Surrogate-model predictions

Within surrogate r2SCAN+rVV10, Ti(0001) on B-ended Mo2B(001) (CuAl2 structure) (remark: this method has passed no lab check, and failed one on pairs that react) is found to have a work of separation of 5.5 J/m².

Within surrogate r2SCAN+rVV10, Fm-3m Ir(111) on P63/mmc Ti3Al(0001) is found to have a work of separation of 6.1 J/m².

trigonal Sb₂Te(0001) deposited on FeB-type TiB(001) was studied in surrogate r2SCAN+rVV10, where its work of separation equals 2 J/m².

body-centered cubic Mo(111) deposited on orthorhombic ZrGe₂(010) was studied in surrogate r2SCAN+rVV10, where its work of separation equals 3.9 J/m².

Within surrogate r2SCAN+rVV10, hexagonal Ru(10-11) deposited on brownmillerite Ca₂Al₂O₅(110) (remark: this method failed a lab check: work of separation) is found to have a work of separation of 1.5 J/m².

trigonal HfTe₂(0001) deposited on orthorhombic Ag₂GeS₃(110) was studied in surrogate r2SCAN+rVV10 (remark: this method failed a lab check: work of separation), where its work of separation equals 0.3 J/m².

Within surrogate r2SCAN+rVV10, hexagonal Cr₂AlC(0001) deposited on antifluorite Na₂Te(111) (remark: this method failed a lab check: work of separation) is found to have a work of separation of 0.6 J/m².

Within surrogate r2SCAN+rVV10, cubic Mo₃Ga(100) deposited on hexagonal Mn₅Ge₃(10-10) is found to have a work of separation of 3.6 J/m².

Within surrogate r2SCAN+rVV10, Fm-3m Ir(110) on I41/amd YPO4(100) (remark: this method failed a lab check: work of separation) is found to have a work of separation of 1 J/m².

Within surrogate r2SCAN+rVV10, tetragonal Sn(110) deposited on monoclinic Sb₂AsS₂(20-1) (remark: this method failed a lab check: work of separation) is found to have a work of separation of 0.5 J/m².

Within surrogate r2SCAN+rVV10, orthorhombic CaTi₂O₄(001) deposited on orthorhombic Ca₂Si(100) (remark: this method failed a lab check: work of separation) is found to have a work of separation of 1.3 J/m².

hexagonal Zr(10-10) deposited on orthorhombic Ru₂Si(100) was studied in surrogate r2SCAN+rVV10, where its work of separation equals 5.6 J/m².

body-centered cubic Ra(100) deposited on TaN(10-11) (P-62m) was studied in surrogate r2SCAN+rVV10, where its work of separation equals 1.4 J/m².

hexagonal AlB₂(10-12) deposited on anti-K2NiF4-type Ca₄P₂O(101) was studied in surrogate r2SCAN+rVV10 (remark: this method failed a lab check: work of separation), where its work of separation equals 1.2 J/m².

R-3c LaCuO3(01-12) on P21/c ZnAs2(100) was studied in surrogate r2SCAN+rVV10 (remark: this method failed a lab check: work of separation), where its work of separation equals 2.3 J/m².

face-centered cubic Pb(111) deposited on face-centered cubic Ag(111) was studied in surrogate r2SCAN+rVV10, where its work of separation equals 1.6 J/m².

Within surrogate r2SCAN+rVV10, cubic Ir(110) deposited on rhombohedral CaPdF₆(01-12) (remark: this method failed a lab check: work of separation) is found to have a work of separation of 2.3 J/m².

cubic Nb₃Ge(100) deposited on rhombohedral Sb₂Te₃(0001) was studied in surrogate r2SCAN+rVV10 (remark: this method failed a lab check: work of separation), where its work of separation equals 2.3 J/m².

Within surrogate r2SCAN+rVV10, I4/mcm Hf2Si(211) on P63/mmc Mo2GaC(10-12) is found to have a work of separation of 3.6 J/m².

Sr(111)/rutile-type IrO₂(110) was studied in surrogate r2SCAN+rVV10 (remark: this method has passed no lab check, and failed one on pairs that react), where its work of separation equals 3.5 J/m².

rhombohedral Pt₂Te₃(0001) deposited on fcc Cu(110) was studied in surrogate r2SCAN+rVV10, where its work of separation equals 1.4 J/m².

α-W(110) deposited on cubic TiPtGe(100) was studied in surrogate r2SCAN+rVV10 (remark: this method failed a lab check: work of separation), where its work of separation equals 3.9 J/m².

Within surrogate r2SCAN+rVV10, cubic Ar(111) deposited on rhombohedral MgTiO₃(0001) is found to have a work of separation of 0.1 J/m².

P63/mmc PtSn(10-10) on Fd-3m Ge(100) was studied in surrogate r2SCAN+rVV10 (remark: this method failed a lab check: work of separation), where its work of separation equals 1.9 J/m².